# Machine-learning estimates

compound  symmetry  case  method  remark  result
orthorhombic HfGeTe4  Cmc21  -  ML-r²SCAN+rVV10  -  phonon free energy at 1000 K -491 meV/atom
cubic YAuSn  F-43m  boron atom occupying a tin lattice site (B_Sn), Δμ at the growth limit of lowest defect ΔHf  ML-r²SCAN with HSE06 band edges  further charges may be stable  energy of formation for net charge +1 with the electron chemical potential at the VBM 4.1 eV
monoclinic Zr2HfS6  C2/m  at T = 300 K  ML-r²SCAN+rVV10  -  median speed of heat-carrying phonons 3.1 km s⁻¹
ThMg2Pd  Cmcm  -  ML-r2SCAN meta-GGA  -  R(450 nm) 61 %
cubic TaBi15Te11  Pn-3m  -  ML-r²SCAN+rVV10  -  dip reflectivity R_dip 60 %
tetragonal AlAu2Bi2  P4/mbm  -  ML-r2SCAN meta-GGA  -  CIELAB lightness 87
AlInAs2 (001) [zincblende (100)] grown on InP (100)  -  -  ML-r²SCAN+rVV10  -  shortest distance across the interface 2.5 Å
monoclinic Y8Bi5Ge3Se24  Cm  -  ML-r²SCAN+rVV10  -  total density of states (TDOS) at EF 0.14 per eV per atom